Surrogate-model predictions

Fd$\bar{3}$m SrPd$_{2}$(100)/Pm$\bar{3}$m MgAu(110) by ML-estimated r2SCAN+rVV10 -> work of separation 2.18 J/m²
Fm$\bar{3}$m CdF$_{2}$(110)/Cmc2$_{1}$ HfGeTe$_{4}$(010) by ML-estimated r2SCAN+rVV10 -> work of separation 0.32 J/m²
I4/mcm W2B(211) on R3m NiS(11-20) by ML-estimated r2SCAN+rVV10 -> work of separation 3.26 J/m²
Pm$\bar{3}$n W(110)/Pm$\bar{3}$m LaPd$_{3}$(110) by ML-estimated r2SCAN+rVV10 -> work of separation 4.16 J/m²
Pnma SrRuO$_{3}$(010)/I4mm BaSrTi$_{2}$O$_{6}$(110) [perovskite (100)] by ML-estimated r2SCAN+rVV10 (remark: this method failed a lab check: work of separation) -> work of separation 2.97 J/m²
R$\bar{3}$m PdCoO$_{2}$(01$\bar{1}$2)/I4/mcm Ni$_{2}$B(101) by ML-estimated r2SCAN+rVV10 -> work of separation 2.61 J/m²
P4/mbm Nb3B2(110) on Fm-3m Pd(110) by ML-estimated r2SCAN+rVV10 -> work of separation 4.77 J/m²
P4/mbm Nb$_{3}$Si$_{2}$(100)/Fm$\bar{3}$m TaC(100) by ML-estimated r2SCAN+rVV10 -> work of separation 3.02 J/m²
I4/mcm Mo$_{5}$Si$_{3}$(100)/Pm$\bar{3}$m YbPd(110) by ML-estimated r2SCAN+rVV10 -> work of separation 2.79 J/m²
Fm-3m PbSe(110) on P-4m2 CdZnTe2(112) [zincblende (110)] by ML-estimated r2SCAN+rVV10 -> work of separation 0.74 J/m²
P6$_{3}$/mmc Be(0001)/Pm$\bar{3}$m TiIr$_{3}$(100) by ML-estimated r2SCAN+rVV10 -> work of separation 5.22 J/m²
Pnma TiSi(210)/Im$\bar{3}$m Mo(110) by ML-estimated r2SCAN+rVV10 -> work of separation 4.03 J/m²